Output of a DFT surrogate (not simulated directly)

| crystal | symmetry | case | method | remark | result |
|---|---|---|---|---|---|
| hexagonal Co1 S8 V3 | P6₃mc, No. 186 | (112̄0)-oriented surface | ML-vdW-DF-cx | - | work function 5.80 eV |
| monoclinic Cd3 Mn9 Se15 Te1 | Pm, No. 6 | (1 1 0)-oriented surface | ML-r2SCAN | - | surface energy 0.38 J/m2 |
| SnTe(110) (Fm3̄m)/CuGaS₂(110) (I4̄2d) | - | - | ML-r²SCAN+rVV10 with HSE06 band edges | - | valence offset (film less substrate) 0.95 eV |
| hexagonal Sc | P6/mmm, No. 191 | single tantalum impurity atom | ML-r2SCAN | - | heat of solution from its element 0.79 eV |
| Tl2Mn3S6 | C2/m | - | ML-r2SCAN | - | predicted band gap 0.00 eV |
| triclinic In1 Pb2 S4 | P1̄, No. 2 | - | ML-r²SCAN+rVV10 | - | shear modulus 17.5 GPa |
| hexagonal Nb1 Si2 | P6₂22, No. 180 | (101̄2)-oriented surface | ML-PBEsol | - | work function 4.52 eV |
| Be(OH)I | Pnma | - | ML-r²SCAN+rVV10 | without LO-TO splitting | highest zone-center phonon 3685 cm-1 |
| MgH₂(110) (P4₂/mnm)/SnO₂(100) (P4₂/mnm) interface | - | - | ML-r²SCAN+rVV10 | this method failed a lab check | work of separation 1.98 J/m² |
| CrB on top of Si(110) | - | - | ML-r2SCAN | - | interface energy 1.56 J/m² |
| amorphous In63Ta27Al10 oxide | - | - | ML-r²SCAN+rVV10 | a learned potential made the glass | Young's modulus 107 GPa |
| BaSi2Se5 | I-42d | - | an ML model of a calculation of effective masses (r²SCAN on HSE06's structure, without spin-orbit coupling) | - | mean hole mass 1.48 mₑ |
| orthorhombic Co1 Mg1 Si2 | Cmcm, No. 63 | - | ML-r2SCAN | - | mean linear thermal expansion at 300 K 10.9 ppm/K |
| trigonal Al1 Se3 Si1 | P3̄1m, No. 162 | P replacing Se | ML-r²SCAN+rVV10 with HSE06 band edges | further charges may be stable | transition level above valence band (0/-1) 0.94 eV |
| Bi(0001)/Ca-terminated CaSnO₃(010) (orthorhombic perovskite structure) | - | - | ML-r²SCAN+rVV10 with HSE06 band edges | - | electron barrier 1.36 eV |
| triclinic S13 Se4 V2 | P1̄, No. 2 | (0 1 1)-oriented surface, from the bulk band edges | ML-HSE06 | - | ionization potential 5.97 eV |
| Nb2IrAl3 | P63/mmc | - | ML-r2SCAN | - | resistivity at 300 K 40.7 μΩ cm |
| tetragonal In1 Sn1 Y2 | P4/mmm, No. 123 | - | ML-r2SCAN | - | formation energy -0.68 eV/atom |
| hexagonal Ge2 Ni1 Ti6 | P6̄2m, No. 189 | - | ML-r2SCAN | - | bulk modulus 139 GPa |
| tetragonal Al4 Cu8 Sc15 Y3 | P4/mmm, No. 123 | - | ML-r2SCAN | - | plasma frequency 2.18 eV |
| monoclinic Ba3 O2 S4 Zn3 | Cc, No. 9 | - | ML-r²SCAN and r²SCAN+rVV10 | - | electronic permittivity 4.77 |
| ZnAl2HfN4 | I-42m | interstitial H | an ML model of the study of a defect (r²SCAN, against HSE06's band edges) | further charges may be stable | defect's formation energy in mid-gap, under the growth that favours it 1.23 eV |
| orthorhombic Ag3 S4 Ta1 | Pnma, No. 62 | - | ML-r²SCAN+rVV10 | - | electron effective mass 1.24 m_e |
| Cd(0001) on Li3PO4(110) (lithiophosphate structure) | - | - | ML-r²SCAN+rVV10 | this method failed a lab check | work of separation 0.34 J/m² |
| triclinic C₁₆H₁₁F₃Tl | P1̄, No. 2 | - | ML-r²SCAN+rVV10 | - | electron effective mass 3.3 m_e |
| orthorhombic Mg1 Sn1 Sr1 | Pnma, No. 62 | neutral Mg-site vacancy, Mg-rich | ML-r2SCAN | - | formation energy 1.22 eV |
| rhombohedral LiZr₂(PO₄)₃ | - | (101̄1)-oriented surface | ML-r2SCAN | - | ionization potential 6.91 eV |
| ThSe(100) (Fm3̄m)/Ni₃Sn₄(001) (C2/m) interface, fit 2 | - | - | ML-r²SCAN+rVV10 | this method failed a lab check | work of separation 1.65 J/m² |
| bilayer PtI4 | - | - | ML-r²SCAN+rVV10 | this method failed a lab check | work of separation 0.267 J/m² |
| In0.5625Ga0.4375As/GaSb on AlAs0.125Sb0.875(001) | - | - | ML-HSE06 + spin-orbit coupling | this method failed a lab check | electron barrier from the first layer into the second 0.84 eV |
| face-centered cubic Ag | - | single manganese impurity atom | ML-r2SCAN | - | heat of solution from its element 0.21 eV |
| trigonal Br3 Hf3 O4 Zr15 | P3̄m1, No. 164 | (0001)-oriented surface | ML-r2SCAN | - | work function 3.92 eV |